Estimates, from a fitted model

Columns: ML-estimated highest Raman-active frequency [cm-1]; ML-estimated formation enthalpy [eV/atom]; ML-estimated incompressibility [GPa]; ML-estimated thermal conductivity [W/(cm K)]; ML-estimated Debye temperature θ_D [K]
Li$_{2}$Sm$_{3}$Cl$_{11}$, 274 -2.54 34.8 0.0098 240
CsZnH$_{6}$N$_{3}$, 3277 -0.32 21.8 0.0179 280
PtAsSb, 249 -0.60 178 0.096 330
Cr$_{2}$In$_{2}$Ge$_{2}$S$_{13}$, 434 -0.59 33.8 0.0192 260
Sm3Co2C2, 626 -0.40 105 0.0305 270
SrSb$_{2}$F$_{12}$, 697 -2.77 23.9 0.0135 250
PrZn$_{3}$Fe, 246 -0.26 80 0.112 280
P$_{6}$O$_{13}$, 1331 -2.22 30.8 0.055 380
CF$_{4}$P$_{2}$Se, 1235 -1.47 8.2 0.0179 160
orthorhombic IrCa2Cl2O3 [Pccn], 722 -2.18 54 0.0312 270
Sr$_{0.85}$Ba$_{0.15}$MnO$_{3}$, 642 -2.58 127 0.0279 480
CaCoO$_{2}$, 609 -2.25 109 0.0473 440
CsBiSO, 594 -1.16 23.2 0.0071 140
KCdP, 254 -0.48 35.2 0.0348 260
K$_{2}$I$_{3}$O$_{8}$, 766 -0.88 24.1 0.0098 210
Sr2Fe0.47Ni0.47Rh0.03Te0.94O6 [C2/m], 759 -2.30 143 0.0261 410
EuCaO$_{3}$, 590 -3.16 121 0.0430 410
K4MgP2, 406 -0.53 18.4 0.0150 230
Sr1.96Ba0.04Fe0.74Ni0.25Te0.9O6, 755 -2.34 150 0.0301 430
CsVSF$_{4}$, 753 -2.68 14.2 0.0084 190
Li$_{2}$Ni(MoO$_{4}$)$_{2}$, 920 -2.03 82 0.0237 440
Na$_{2}$Ba$_{3}$(P$_{2}$O$_{7}$)$_{2}$, 1160 -2.96 54 0.0144 360
KGdMnS$_{3}$, 320 -1.76 40.1 0.0141 250
Ba$_{3}$V$_{7}$InS$_{17}$, 466 -1.32 45.6 0.0098 270
Sr$_{2}$MgTeO$_{6}$ [Fm$\bar{3}$m], 797 -2.66 140 0.0380 510
SbH4AgO, 2406 -0.29 19.1 0.0122 200
Ni2CrSb, 239 -0.24 142 0.164 260
FCoAg2, 280 -0.59 104 0.255 240
TaKSi$_{3}$O$_{9}$, 1161 -3.05 74 0.0252 480
Ti2Sb0.03O2.97, 674 -3.15 199 0.0427 650
ordered CuTe$_{0.5}$S$_{1.5}$, 366 -0.19 51 0.0180 260
V4Zn2Cr2S3O24, 1234 -1.99 62 0.0213 430